an ML model of a dielectric-dependent hybrid + spin-orbit coupling predicts that SrZr0.75Ti0.25O3/Ba0.5Pb0.5HfO3 on PrScO3(001) (remark: this method failed a lab check) has a band offset VBM(SrZr0.75Ti0.25O3) − VBM(Ba0.5Pb0.5HfO3) of -0.8 eV.

ML-DFT (r2SCAN) predicts that ScGa3 on AlP(001) has a specific interface energy γi of 0.5 J/m^2.